At the ML-r2SCAN+rVV10 level, the (100) surface of OsSe2 (space group Pa-3) shows a surface energy per unit area of 1.55 J m⁻².
According to ML-HSE06 hybrid DFT, a (100)-oriented RhMgLiH6 surface (space group #216) (from the bulk band edges) has an ionisation energy of 7.08 eV.
At the ML-r2SCAN meta-GGA level, α-AlCe3 shows a formation energy per atom of -0.22 eV per atom.
At the ML-r2SCAN meta-GGA level, Bi3Y2Yb3Sr4O18 (space group #5) (T = 300 K) shows an isotope-pure lattice thermal conductivity (LTC) of 2.39 W m⁻¹ K⁻¹.